Surrogate-model predictions for possibly hypothetical materials.

When ZrS3(001) with an YSi(010) overlayer is calculated with ML-r2SCAN+rVV10 (remark: this method failed a lab check), the work of separation is 1.74 J/m².
When InGaO3(0001) with a Sr2SnS4(010) overlayer is calculated with ML-r2SCAN+rVV10 (remark: this method failed a lab check), the work of separation is 0.85 J/m².
When CsS(010) with an Ir(111) overlayer is calculated with ML-r2SCAN+rVV10 (remark: this method failed a lab check), the work of separation is 1.36 J/m².
We ran ML-r2SCAN+rVV10 on PtAs2(100) with a LaMg2(100) overlayer (remark: this method failed a lab check) and found that its work of separation is 2.63 J/m².
We ran ML-r2SCAN+rVV10 on NaHoS2(10-14) with a Zr2N2S(0001) overlayer (remark: this method failed a lab check) and found that its work of separation is 0.91 J/m².
When MgH2(100) with a Rh(100) overlayer, fit 2 is calculated with ML-r2SCAN+rVV10 (remark: this method failed a lab check), the work of separation is 2.68 J/m².
We ran ML-r2SCAN+rVV10 on Ti(0001) with a Nb3Al2C(100) overlayer, fit 2 (remark: this method failed a lab check) and found that its work of separation is 4.47 J/m².
We ran ML-r2SCAN+rVV10 on BaSiF6(11-20) with an OsSb2(101) overlayer (remark: this method failed a lab check) and found that its work of separation is 0.35 J/m².
We ran ML-r2SCAN+rVV10 on Pmmn Cu3Al(001) on P4/mmm MnPt(101), fit 2 (remark: this method failed a lab check) and found that its work of separation is 3.27 J/m².
When SiB3(100) with a BaO(100) overlayer is calculated with ML-r2SCAN+rVV10 (remark: this method failed a lab check), the work of separation is 1.81 J/m².
When BaAgSb(11-20) with a Te4O9(0001) overlayer is calculated with ML-r2SCAN+rVV10 (remark: this method failed a lab check), the work of separation is 0.72 J/m².
When BaSe3(100) with a PbSe(111) overlayer is calculated with ML-r2SCAN+rVV10 (remark: this method failed a lab check), the work of separation is 0.36 J/m².